Estimated by a model fitted to DFT

Cu2ZnGeTe4(001)/CaHCl(001) stack / estimated r2SCAN+rVV10 / work of separation W_sep 0.25 J m⁻²
HfTe2(0001)/CaMg2N2(0001) stack / estimated r2SCAN+rVV10 (remark: this method failed a lab check: work of separation) / work of separation W_sep 0.57 J m⁻²
K2SiF6(111)/FeP2(001) stack / estimated r2SCAN+rVV10 / work of separation W_sep 0.47 J m⁻²
Zr(0001)/CoAl(110) stack / estimated r2SCAN+rVV10 / work of separation W_sep 4.13 J m⁻²
Pm(0001)/Sc2S3(001) stack / estimated r2SCAN+rVV10 (remark: this method failed a lab check: work of separation) / work of separation W_sep 1.74 J m⁻²
β-W(100)/CrB(010) stack / estimated r2SCAN+rVV10 / work of separation W_sep 5.9 J m⁻²
TaRu(110)/IrGe(011) stack / estimated r2SCAN+rVV10 / work of separation W_sep 4.25 J m⁻²
In(101)/Ba2ZrO4(001) stack / estimated r2SCAN+rVV10 (remark: this method failed a lab check: work of separation) / work of separation W_sep 0.73 J m⁻²
CoSi2(110)/TaB2(10-11) stack / estimated r2SCAN+rVV10 / work of separation W_sep 3.16 J m⁻²
ZrGe(010)/LaH2(111) stack / estimated r2SCAN+rVV10 / work of separation W_sep 1.98 J m⁻²
Ir3Si(001)/BeSe(100) stack / estimated r2SCAN+rVV10 (remark: this method failed a lab check: work of separation) / work of separation W_sep 2.26 J m⁻²
Fm-3m KH(100) on Fm-3m CdF2(111) / estimated r2SCAN+rVV10 / work of separation W_sep 0.45 J m⁻²